Formula, Space group, Method, Result
CoH9NO7Ti7, Pmc2_1, ML-r2SCAN+U+rVV10 shifted to the HSE06 gap, direct-transition absorption onset at α = 10 × 10⁴ cm⁻¹ 1.63 eV
MgB9C, R-3m, ML-r2SCAN meta-GGA, electron-polaron binding energy E_b 22 meV